According to ML-r2SCAN, TcTlAl2TaZr4 [P4/mbm, #127] has a predicted VBM–CBM gap of 0.00 eV.

At the ML-r²SCAN with HSE06's shift level, amorphous Si50Pt32Ti13B5 oxide (remark: a learned potential made the glass; this method failed a lab check) shows a predicted optical band gap Eg from the Tauc plot of 4.20 eV.